Machine-learning estimates for possibly hypothetical materials (not simulated directly)

Compound & Symmetry & Case & Method & Result \\
\hline
Co4BeB2 & P21/c & - & ML-DFT (r2SCAN) & maximum on-site magnetic moment 1.33 Bohr magnetons \\
ZrHfInN & P$\bar{3}$m1, no. 164 & - & ML-DFT (r2SCAN) & Fermi velocity v$_{F}$ (rms) 4.78 ×10⁵ m/s \\
Sr$_{2}$Al$_{2}$ZnPtS$_{2}$ & R3m, no. 160 & - & ML-r2SCAN+rVV10 & C$_{33}$ 103 GPa \\
LiMgGa$_{2}$Zn$_{2}$ & P$\bar{3}$m1, no. 164 & - & ML-DFT (r2SCAN) & DOS at the Fermi level 0.244 per eV per atom \\
Hg2UF6 & P-31m & - & ML-r2SCAN+rVV10 & formation energy with SOC -2.86 eV/atom \\
LiCd4As3 & R-3m & - & ML-DFT (r2SCAN) & interband part of Im ε(ω) at a photon energy of 1.25 eV 5.43 \\
Li$_{4}$HgTeO$_{6}$ & P$\bar{1}$, no. 2 & - & ML-DFT (r2SCAN) & formation energy with SOC -1.62 eV/atom \\
Y6CuAs5 & C2/m & - & ML-r2SCAN+rVV10 & reflectivity for light of wavelength 633 nm 33.0 % \\
La15Ga4Cu6Pt15 & Pm & - & ML-DFT (r2SCAN) & ⟨ε$_{2}$^inter⟩ (800–2500 nm) 39.9 \\
SrAl2SnSe6 & R3 & - & ML-r2SCAN shifted to the HSE06 gap & Abbe number V$_{d}$ 8.0 \\
Ag$_{3}$TeS$_{3}$Cl & R3m, no. 160 & - & ML-hybrid DFT (HSE06) & electronic part of the polarisability (α$_{el}$) 29.4 Å³ per formula unit \\
HgAlCl$_{4}$ & P$\bar{1}$, no. 2 & T = 300 K & ML-r2SCAN+rVV10 & frequency below which phonons contribute 90% of κ$_{L}$ 178 cm-1 \\
Ta$_{4}$IrMn & P4/mmm, no. 123 & - & ML-DFT (r2SCAN) & C$_{13}$ 182 GPa \\
FeCr$_{2}$RhO$_{6}$ & C2/c, no. 15 & - & ML-hybrid DFT (HSE06) & maximum on-site magnetic moment 3.76 Bohr magnetons \\
Li$_{7}$BiSe$_{2}$ & P6$_{3}$/mmc, no. 194 & T = 300 K & ML-r2SCAN+rVV10 & median τ$_{ph}$ (heat carriers) 7.5 ps \\
BaAl12H12 & P31c & - & ML-DFT (r2SCAN) & estimated dE_g^dir/d ln V 0.42 eV \\